# ML estimates for known or invented materials (not first-principles results)

- Dy2SiO5 (C2/m): ML-r²SCAN mean electron mass 0.58 m_e
- vanadium(310) surface (P4_2/mnm): ML-r²SCAN surface energy 2.73 J/m2
- β-(Al0.75In0.25)2O3–β-Ga2O3 heterointerface grown on β-Al0.75Ga1.25O3(−201): an ML model of a dielectric-dependent hybrid+SOC (remark: this method failed a lab check) hole barrier from the first layer into the second 0.01 eV
- Sc4CSb2 (I4/mmm): ML-r²SCAN shear modulus 47.5 GPa
- potassium hexabromoselenate(111) surface (Fm-3m), from the bulk band edges: ML-HSE ionization energy 6.63 eV
- bcc chromium (100)/cubic ScPt3 (110) interface: ML-r²SCAN+rVV10 (remark: this method failed a lab check) work of separation 4.06 J/m²
- SrTm2O4(110) surface (Cmcm): ML-r²SCAN (remark: 4f levels left out) ionization energy 4.77 eV
- silicon diselenide (P2_1/c), neutral Vac_Se center, Se-rich limit: ML-r²SCAN defect formation energy 1.95 eV
- Mg3NiO4 (Cmcm): ML-r²SCAN shear modulus 122 GPa
- hafnium oxide (001) (baddeleyite type) with a Cu3Au (111) overlayer: ML-r²SCAN+rVV10 (remark: this method failed a lab check) work of separation 1.02 J/m²
- CdSSe (Se fraction 0.8125)–indium phosphide heterointerface grown on InAs0.625Sb0.375(001): ML-HSE06+SOC (remark: this method failed a lab check) hole barrier from the first layer into the second -0.54 eV
- AlO(BrO3) (F-43m), (100) face: ML-r²SCAN surface energy 0.26 J/m2
- InGaSb2 (P-4m2): ML-HSEsol static permittivity 16.3
- Mn2NF(110) surface (Cm): ML-r²SCAN+rVV10 surface energy 0.99 J/m2
- monolayer PtS2 on Cd(0001): ML-r²SCAN+rVV10 with HSE06 band edges (remark: this method failed a lab check) electron barrier 0.62 eV
- Ni2Pt5S8 (P-4): ML-GGA-PBEsol bulk modulus 136 GPa
- Cu2AgSnP7 (P2_1/m), N_P center, in the growth regime where the defect forms most readily: ML-r²SCAN with HSE06 band edges (remark: further charges may be stable) formation energy with Fermi level in mid gap 1.83 eV
- a-La2O3-Nb2O5-SiO2 (29.1 mol% SiO2 and 22.2 mol% Nb2O5, balance La2O3): ML-r²SCAN with HSE06's shift (remark: a learned potential made the glass; this method failed a lab check) predicted Tauc gap 4.78 eV
- Bi3N/a-Al2O3 stack: ML-r²SCAN (remark: a learned potential made the glass; this method failed a lab check) effective work function 4.17 eV
- Sr3IrGe3 (Cmcm): ML-r²SCAN predicted band gap 0.00 eV
- Sr5InGa2 (I4/mcm): ML-r²SCAN shear modulus 14.0 GPa
- SrGeI4 (C2/m): ML-r²SCAN+rVV10 mean electron mass 0.45 m_e
- Bi3ScCr2O12 (C2/c): ML-r²SCAN+U energy of formation -1.90 eV/atom
- bismuth phosphate (I4_1/amd): ML-r²SCAN static permittivity 29.5